These calculated values have been blurred a little, so none is exact

monoclinic HfO2, Nb_Hf-N_i complex by approximate HSE06 (remark: Nb_Hf–N_i can rearrange into a lower defect; N_i can rearrange into a lower defect) -> fixed-charge binding energy for Nb_Hf(+1) + N_i(+2) → Nb_Hf–N_i(+3) -0.36 eV
silicon, one Zn atom in place of a host Si atom directly beside a single Zn atom replacing Si by approximate HSE06 -> binding energy (positive if they attract) (Zn_Si(-1) + Zn_Si(0) → Zn_Si–Zn_Si(-1)) 1.41 eV
Ga2O3 in C2/m, Ga-site Al with an adjacent Ga vacancy in the -3 charge state, β-phase by approximate r2SCAN (remark: r2SCAN's barrier changed by -0.31 eV from the smaller supercell to the larger, so it may not be converged in the cell's size) -> migration energy (along [0 1 0]) 2.1 eV
4H-SiC in P63mc, germanium in place of one silicon atom beside gallium replacing a silicon atom by approximate HSE06 -> binding energy for all-neutral constituents 0.43 eV